Estimates from a network trained on simulations for possibly hypothetical materials (not simulated directly):

(1 1 0) cubic Pr2Rh12Si7 surface in I-43m, #217 by ML-RPBE -> E_ads(H) from RPBE -0.63 eV
(0 0 1) orthorhombic Ni2SiP surface in Pbca, #61 by ML-RPBE -> E_ads(H) from RPBE -0.30 eV
(0001) rhombohedral InZr4Se8 surface in R-3m, #166 by ML-RPBE -> *COOH adsorption energy ΔE from RPBE 0.39 eV
SrAg3Au in Cmcm, (010) surface by ML-RPBE -> E_ads(H) from RPBE 0.10 eV
(0001) hexagonal PtMo2N3 surface in P-6m2, #187 by ML-r²SCAN -> adsorption energy E_ads of F at the r2SCAN level -0.28 eV
(1 0 -1) monoclinic Dy2Sb5 surface in P21/m, #11 by ML-r²SCAN -> adsorption energy E_ads of H at the r2SCAN level 0.09 eV
(1 0 3) tetragonal TbNi2Ge2 surface in I4/mmm, #139 by ML-RPBE -> E_ads(N) from RPBE 0.04 eV
(0001) rhombohedral Ti3N2 surface in R-3m, #166 by an ML model of the study of adsorption in HSE06 (starting from r2SCAN's structures) -> HSE06-calculated chlorine adsorption energy ΔE_Cl -3.07 eV